Estimates, from a fitted model

Columns: ML-estimated fundamental band gap [eV]; ML-estimated characteristic Debye temperature [K]; ML-estimated formation energy [eV/atom]
TlSmS2 is 2.0, 206, -1.65
CsRbH4S2Cl2O6 is 6.5, 196, -1.37
Al0.01Ga0.99S is 2.6, 247, -1.09
EuZn0.9Cd0.1GeS4 is 2.5, 261, -1.24
CaBe2CoSbAs2 is 0.50, 335, -0.51
BaSiAg2S4 is 2.4, 223, -1.06
Na3InF6 is 7.3, 356, -2.94
Sb10Se14Au (I4_1/acd) is 0.9, 175, -0.23